Properties predicted by machine learning for real and hypothetical materials:

non-crystalline silicon boron hafnium oxynitride (Si0.88B0.07Hf0.05O0.694N0.848) was studied in ML-r²SCAN (remark: a learned potential made the glass), where its static dielectric constant equals 6.80.

Within ML-r²SCAN, non-crystalline Te0.56Ni0.2As0.15Se0.09 (remark: a learned potential made the glass) is found to have a static dielectric constant of 24.9.

Within ML-r²SCAN, non-crystalline Se0.51Ge0.26Te0.16P0.07 (remark: a learned potential made the glass) is found to have a static dielectric constant of 11.0.

non-crystalline silicon aluminum oxynitride (Si0.6Al0.4O0.996N0.536) was studied in ML-r²SCAN (remark: a learned potential made the glass), where its static dielectric constant equals 7.22.

Within ML-r²SCAN, non-crystalline Si0.63Ti0.37Ox (remark: a learned potential made the glass) is found to have a static dielectric constant of 7.08.

Within ML-r²SCAN, non-crystalline Ti0.44Ge0.32Nb0.24O2.12 (remark: a learned potential made the glass) is found to have a static dielectric constant of 16.6.

Within ML-r²SCAN, amorphous Hf67Si20Y13 oxide (remark: a learned potential made the glass) is found to have a static dielectric constant of 15.3.

Within ML-r²SCAN, non-crystalline Al0.6Zr0.4O1.7 (remark: a learned potential made the glass) is found to have a static dielectric constant of 14.6.

amorphous Ta90Ga10 oxide was studied in ML-r²SCAN (remark: a learned potential made the glass), where its static dielectric constant equals 17.5.

amorphous Nb74Ti16La10 oxynitride with 55% N was studied in ML-r²SCAN (remark: a learned potential made the glass), where its static dielectric constant equals 32.8.

a-Sr<sub>0.52</sub>La<sub>0.48</sub>O<sub>0.53</sub>N<sub>0.47</sub> was studied in ML-r²SCAN (remark: a learned potential made the glass), where its static dielectric constant equals 21.6.

Within ML-r²SCAN, amorphous Fe72Ca13B8Mg7 oxynitride with 38% N (remark: a learned potential made the glass) is found to have a static dielectric constant of 15.0.

non-crystalline Zr0.51Sc0.49O1.75 was studied in ML-r²SCAN (remark: a learned potential made the glass), where its static dielectric constant equals 22.7.

Within ML-r²SCAN, non-crystalline Se0.49Ge0.29Sb0.22 (remark: a learned potential made the glass) is found to have a static dielectric constant of 22.4.

Within ML-r²SCAN, non-crystalline aluminum yttrium silicon boron oxynitride (Al0.42Y0.25Si0.19B0.14O0.935N0.44) (remark: a learned potential made the glass) is found to have a static dielectric constant of 10.8.

Within ML-r²SCAN, non-crystalline As0.56Ge0.32S0.12 (remark: a learned potential made the glass) is found to have a static dielectric constant of 18.8.

Within ML-r²SCAN, amorphous Bi63Ir25Zr12 oxide (remark: a learned potential made the glass) is found to have a static dielectric constant of 24.2.

non-crystalline Zn0.52Nb0.18Zr0.16Y0.14O1.5 was studied in ML-r²SCAN (remark: a learned potential made the glass), where its static dielectric constant equals 19.4.

non-crystalline Se0.69Te0.21Ge0.1 was studied in ML-r²SCAN (remark: a learned potential made the glass), where its static dielectric constant equals 13.4.

Within ML-r²SCAN, amorphous La48Mg27Ti19Y6 oxide (remark: a learned potential made the glass) is found to have a static dielectric constant of 21.7.

Within ML-r²SCAN, amorphous Ge70Zr19Hf6Bi5 oxide (remark: a learned potential made the glass) is found to have a static dielectric constant of 9.6.

Within ML-r²SCAN, non-crystalline W0.57Si0.43 (mass density 2.481 g cm⁻³) (remark: a learned potential made the glass) is found to have a static dielectric constant of 18.0.

non-crystalline Zn0.52Ga0.2Ge0.18W0.1O1.48 was studied in ML-r²SCAN (remark: a learned potential made the glass), where its static dielectric constant equals 11.8.

amorphous In71Ga18Al11 oxide was studied in ML-r²SCAN (remark: a learned potential made the glass), where its static dielectric constant equals 14.6.